Machine-learning estimates, not calculations

Ta2N(11-2-1) on a BeO(10-10) substrate; estimated r2SCAN+rVV10 (remark: this method failed a lab check: work of separation); W_sep: 1.6 J m⁻²
MgB2(10-10) on a MgS(100) substrate; estimated r2SCAN+rVV10 (remark: this method failed a lab check: work of separation); W_sep: 1 J m⁻²
HfTe2(0001) on a Mo2C(101) substrate; estimated r2SCAN+rVV10; W_sep: 1.6 J m⁻²
Pd(111) in contact with Si-terminated W5Si3-type W5Si3(110); estimated r2SCAN+rVV10 (remark: this method has passed no lab check, and failed one on pairs that react); W_sep: 4.2 J m⁻²
CuPd(110) in contact with Mo-terminated cubic perovskite-type SrMoO3(001); estimated r2SCAN+rVV10 (remark: this method has passed no lab check, and failed one on pairs that react); W_sep: 2 J m⁻²
PaN(100) on a Zr5Te6(11-20) substrate; estimated r2SCAN+rVV10; W_sep: 2.1 J m⁻²
CuAu(101) on a HfS2(0001) substrate; estimated r2SCAN+rVV10 (remark: this method failed a lab check: work of separation); W_sep: 0.7 J m⁻²
Ca2Sn(100) on a hexagonal GaN(10-10) substrate; estimated r2SCAN+rVV10; W_sep: 1.7 J m⁻²
P63/m Si3N4(10-10) on Fm-3m ThO2(110); estimated r2SCAN+rVV10; W_sep: 2.4 J m⁻²
PdGa(110) on a hexagonal CdSe(11-20) substrate; estimated r2SCAN+rVV10 (remark: this method failed a lab check: work of separation); W_sep: 0.9 J m⁻²
TaB2(10-11) on a FePt(101) substrate; estimated r2SCAN+rVV10; W_sep: 3.3 J m⁻²
Pm-3m RuAl(100) on Amm2 BaTiO3(100); estimated r2SCAN+rVV10 (remark: this method failed a lab check: work of separation); W_sep: 2.6 J m⁻²
Mg(10-11) on a ZnSnF6(01-12) substrate; estimated r2SCAN+rVV10 (remark: this method failed a lab check: work of separation); W_sep: 3.3 J m⁻²
Cu6Sn5(001) on a GeS(001) substrate; estimated r2SCAN+rVV10 (remark: this method failed a lab check: work of separation); W_sep: 0.8 J m⁻²
I4/mmm TaNi2(001) on Fm-3m Cs2TeBr6(111); estimated r2SCAN+rVV10 (remark: this method failed a lab check: work of separation); W_sep: 1.1 J m⁻²
NbP(001) on a Na2Se(111) substrate; estimated r2SCAN+rVV10 (remark: this method failed a lab check: work of separation); W_sep: 0.8 J m⁻²